Zr4ZnTe2 (Cmcm); ML-r²SCAN+rVV10; incompressibility: 103 GPa
monoclinic C12H8Cu2Fe4S3 (P2/c); ML-r²SCAN+rVV10; incompressibility: 46.6 GPa
tetragonal DyTi2Ir2 (I4/mmm); ML-r²SCAN; incompressibility: 159 GPa
rhombohedral CaYbZn6Pt2Sb24 (R-3); ML-r²SCAN; incompressibility: 59 GPa
monoclinic RaBe(BCl4)Cl3 (P21); ML-r²SCAN; incompressibility: 11.6 GPa
tetragonal Y2Ni2Au (P4/mbm); ML-r²SCAN; incompressibility: 99 GPa
TbPtRu (P1); ML-r²SCAN; incompressibility: 170 GPa
monoclinic Li6Hf2ReIr3W3 (C2); ML-r²SCAN; incompressibility: 148 GPa
cubic LiZrPdAl (F-43m); ML-r²SCAN; incompressibility: 124 GPa
orthorhombic Co6Pt2Si (Cmcm); ML-r²SCAN; incompressibility: 214 GPa
tetragonal TiPt5Si (P4/mmm); ML-r²SCAN; incompressibility: 244 GPa
triclinic Ba5FeSi6O18 (P-1); ML-r²SCAN; incompressibility: 69 GPa